Machine-learning estimates, not calculations

## yttrium dodecaboride (110)/YbHg(100)
estimated r2SCAN+rVV10 results
interfacial work of separation: 3.19 J m-2

## radium(110)/niobium monoboride (010)
estimated r2SCAN+rVV10 results
interfacial work of separation: 1.24 J m-2

## RbLaO2(0001)/Ba2Bi2O5(011)
estimated r2SCAN+rVV10 results
interfacial work of separation: 0.27 J m-2

## lanthanum(001) coating on fluorite-structured barium fluoride (110)
estimated r2SCAN+rVV10 results
remark: this method failed a lab check: a work of adhesion's change between two substrates
interfacial work of separation: 0.67 J m-2

## LaRh2(100)/InSbS3(001)
estimated r2SCAN+rVV10 results
remark: this method failed a lab check: work of separation
interfacial work of separation: 2.13 J m-2

## indium(001)/Cr5B3(001)
estimated r2SCAN+rVV10 results
interfacial work of separation: 3.02 J m-2

## palladium(111)/Pd4Se(001)
estimated r2SCAN+rVV10 results
interfacial work of separation: 3.15 J m-2

## Pm-3m TbMg(100) on I4/mcm W2B(101)
estimated r2SCAN+rVV10 results
interfacial work of separation: 3.83 J m-2

## scandium trialuminide (100)/ScRh3(100)
estimated r2SCAN+rVV10 results
interfacial work of separation: 6.45 J m-2

## sodium(110) coating on Sr-terminated orthorhombic perovskite-structured strontium zirconate (101)
estimated r2SCAN+rVV10 results
remark: this method failed a lab check: a work of adhesion's change between two substrates
interfacial work of separation: 0.51 J m-2

## neodymium hexaboride (111)/Pt2Ge(11-21)
estimated r2SCAN+rVV10 results
interfacial work of separation: 2.29 J m-2

## neodymium antimonide (100)/lutetium titanate (100)
estimated r2SCAN+rVV10 results
remark: this method failed a lab check: work of separation
interfacial work of separation: 1.07 J m-2